ML-r2SCAN+rVV10 predicts that Sr2IrSiSe6 (P-1) has a CBM effective mass of 1.9 m_0.
ML-r2SCAN+U predicts that orthorhombic MnAlF<sub>5</sub> (No. 71) has a CBM effective mass of 0.6 m_0.
ML-r2SCAN predicts that La2CaZnSe5 (Cmc21) has a CBM effective mass of 0.5 m_0.
ML-r2SCAN+rVV10 gives orthorhombic TlBaAsS<sub>4</sub> (No. 62) a CBM effective mass of 0.7 m_0.
ML-r2SCAN+rVV10 gives orthorhombic Zn<sub>6</sub>H<sub>4</sub>Cl<sub>2</sub>N<sub>2</sub>Ni (No. 62) a CBM effective mass of 0.5 m_0.
ML-r2SCAN+rVV10 gives orthorhombic Cs<sub>4</sub>Au<sub>2</sub>BiP (No. 38) a CBM effective mass of 0.4 m_0.
ML-r2SCAN+rVV10 gives orthorhombic Cs<sub>4</sub>Er<sub>8</sub>Br<sub>21</sub>Cl<sub>7</sub> (No. 62) a CBM effective mass of 2.7 m_0.
ML-r2SCAN gives orthorhombic CoAl<sub>5</sub>Te<sub>3</sub>O<sub>18</sub> (No. 35) a CBM effective mass of 3 m_0.
ML-r2SCAN+U predicts that cubic NbVF<sub>6</sub> (No. 225) has a CBM effective mass of 7 m_0.
ML-r2SCAN gives orthorhombic Hg<sub>2</sub>Ti<sub>2</sub>O<sub>5</sub> (No. 62) a CBM effective mass of 0.7 m_0.
ML-r2SCAN+U gives orthorhombic KBaMnO<sub>3</sub> (No. 63) a CBM effective mass of 2.7 m_0.
ML-r2SCAN+rVV10 gives trigonal GeAsH (No. 156) a CBM effective mass of 0.26 m_0.
ML-HSE06 with spin-orbit coupling where it matters, over all directions gives orthorhombic Sn<sub>2</sub>GaPN<sub>4</sub> (No. 31) a CBM effective mass of 0.4 m_0.
ML-r2SCAN predicts that monoclinic LiSr<sub>3</sub>AlAs<sub>2</sub>Se<sub>2</sub> (No. 10) has a CBM effective mass of 0.4 m_0.
ML-r2SCAN+rVV10 gives monoclinic CuPuF<sub>6</sub> (No. 12) a CBM effective mass of 7 m_0.
ML-r2SCAN+rVV10 predicts that monoclinic lanthanum orthoantimonate (LaSbO<sub>4</sub>) (No. 13) has a CBM effective mass of 0.5 m_0.
ML-r2SCAN+rVV10 predicts that Rb2Tl2ZnCl6 (C2/m) has a CBM effective mass of 0.8 m_0.
ML-r2SCAN+U predicts that triclinic SrO(PO<sub>4</sub>) (No. 2) has a CBM effective mass of 12 m_0.
ML-r2SCAN+rVV10 gives trigonal Na<sub>3</sub>Li<sub>3</sub>As<sub>2</sub> (No. 164) a CBM effective mass of 0.17 m_0.
ML-r2SCAN gives Gd3CeNbO9 (P21) a CBM effective mass of 41 m_0.
ML-r2SCAN gives monoclinic HgCrMoO<sub>6</sub> (No. 5) a CBM effective mass of 8 m_0.
ML-r2SCAN predicts that N4 Na1 Sc2 Ta1 (P312, #149) has a CBM effective mass of 0.5 m_0.
ML-r2SCAN+rVV10 predicts that Nb2Ge4Se3S19 (P-4m2) has a CBM effective mass of 1.4 m_0.
ML-r2SCAN+rVV10 gives orthorhombic Cu<sub>2</sub>InSbS<sub>4</sub> (No. 36) a CBM effective mass of 0.5 m_0.
ML-r2SCAN+rVV10 predicts that rhombohedral Rb<sub>3</sub>La<sub>3</sub>NpS<sub>8</sub> (No. 166) has a CBM effective mass of 6 m_0.
ML-r2SCAN predicts that Hf9Mg7TiGa14N32 (I-42m) has a CBM effective mass of 0.6 m_0.
ML-r2SCAN gives monoclinic Ba<sub>8</sub>Sb<sub>2</sub>AsPO<sub>2</sub> (No. 9) a CBM effective mass of 0.6 m_0.
ML-r2SCAN+rVV10 predicts that BaAgPS4 (R3) has a CBM effective mass of 1.3 m_0.
ML-r2SCAN+rVV10 gives triclinic C<sub>7</sub>H<sub>6</sub>BrN<sub>3</sub>S (No. 2) a CBM effective mass of 5 m_0.
ML-r2SCAN+U predicts that KTl2NbO4 (Pmn21) has a CBM effective mass of 0.7 m_0.
ML-r2SCAN+rVV10 predicts that C4H5N3 (C2/c) has a CBM effective mass of 4 m_0.
ML-r2SCAN+rVV10 predicts that monoclinic CdBiAlS<sub>4</sub> (No. 11) has a CBM effective mass of 0.6 m_0.